This document contains no calculations or measurements, only machine-learned estimates of what each named method would give. Some random noise has been added.

Turning to SiGe with the S_i defect sitting right next to Zn substituting for Ge, the ML-HSE06 neutral-pair binding energy amounts to 1.45 eV.
With ML-HSE06, the complex binding energy (sum of the two neutral formation energies minus that of the neutral pair) for a pair of adjacent defects in SiGe comprising the Zr_Si substitutional defect and one Nb atom in an interstitial position is 1.86 eV.
If ML-HSE06 is used for a vacant site bordered by one B and three C in substitutional positions in silicon, the resulting total complex binding energy (summed formation energies of the neutral constituents minus that of the neutral cluster) is 2.6 eV.
In the case of SiGe (F-43m) with the Pd-on-Si substitution sitting right next to Sr on the Si sublattice, the neutral-pair binding energy (positive when the pair is more stable than its separate neutral parts) from ML-HSE06 is 1.1 eV.
In ML-HSE06, the binding energy (energy released when two neutral defects form a neutral pair) associated with the nearest-neighbour configuration of the Ta_Si substitutional defect and substitutional Se on the Ge site in SiGe (F-43m) is about 1.3 eV.
If ML-HSE06 is used for interstitial N trapped by the dopant-decorated vacancy P2V in Ge (Fd-3m), the resulting trap binding energy (last interstitial only, all species neutral, positive if trapped) is 2.3 eV.
Question: For the dopant-decorated vacancy B2SiV in Ge, what is the full dissociation energy (cost of separating the cluster into a vacancy and individual dopants, all neutral) in ML-HSE06? Answer: 0.2 eV.
The pair binding strength (energy by which the neutral pair lies below its separate neutral constituents) obtained with ML-HSE06 for an interstitial Al atom and a single F interstitial on neighbouring sites in SiGe is about 1.7 eV.
Based on ML-HSE06, the pairing energy (isolated neutral defects minus neutral pair, positive if bound) for Zn at an interstitial site in the first coordination shell of In on the Ge sublattice in SiGe, ordered as zinc blende (the real alloy is random) is estimated at 1.6 eV.
The ML-HSE06 functional places the trap binding energy (last interstitial only, all species neutral, positive if trapped) for a monovacancy with two B substituted in its first shell in Ge (Fd-3m) after capturing a single Au interstitial at 5.05 eV.
Density functional theory with ML-HSE06 puts the cluster binding energy (isolated neutral vacancy and dopants minus the neutral cluster) for the GaZnV complex in silicon at about 3.2 eV.
Turning to the 1NN complex of substitutional Cl with P on a host lattice site in Ge (Fd-3m) (remark: all defects neutral), the ML-HSE06 binding energy amounts to 0.9 eV.
For Re at a site normally held by Ge immediately neighbouring an interstitial Cr atom in SiGe (F-43m) (remark: all defects neutral), the defect-defect binding energy at the ML-HSE06 level of theory is about 2.3 eV.
ML-HSE06 puts the trap binding energy (last interstitial only, all species neutral, positive if trapped) for one Ag atom in an interstitial position trapped by a complex of one vacancy and two Bi on adjoining lattice sites in Ge (Fd-3m) at 2.6 eV.
Within the ML-HSE06 approximation, the pair binding strength (energy by which the neutral pair lies below its separate neutral constituents) for Au at an interstitial site and a single Cu interstitial on neighbouring sites in silicon takes the value 0.8 eV.
Question: For a single Cl interstitial attached to the vacancy-centred B3V cluster in silicon (remark: all defects neutral), what is the interstitial-to-cluster binding energy in ML-HSE06? Answer: about 5.1 eV.
